Surrogate-model predictions

We ran surrogate r2SCAN meta-GGA on Ta migration by the interstitial mechanism in Ge (space group Fd-3m) (diamond-cubic, charge +1) and found that its migration barrier is 1.57 eV.

When Cu migration by the interstitial mechanism in Al2O3 (space group R-3c) (corundum, charge 0) is calculated with surrogate r2SCAN meta-GGA, the migration barrier is 1.51 eV.

When diffusion of carbon-site indium via carbon vacancies in 4H-SiC (singly negative) is calculated with ML-estimated r2SCAN meta-GGA, the migration barrier is 5.88 eV.

When diffusion of oxygen-site nitrogen via oxygen vacancies in tetragonal ZrO$_{2}$ (singly negative) is calculated with estimated HSE06 hybrid DFT, the migration barrier is 2.45 eV.

We ran surrogate HSE06 hybrid DFT on diffusion of nitrogen-site phosphorus via nitrogen vacancies in wurtzite AlN (triply positive) and found that its migration barrier is 3.42 eV.

When Y migration by the vacancy mechanism in TiO2 (space group I41/amd) (anatase, on Ti's site, paired with a vacancy of Ti, charge -5) is calculated with surrogate r2SCAN meta-GGA, the migration barrier is 2.25 eV.

We ran ML-r2SCAN meta-GGA on P migration by the vacancy mechanism in ZnO (space group P63mc) (wurtzite, on O's site, paired with a vacancy of O, charge -1) and found that its migration barrier is 2.78 eV.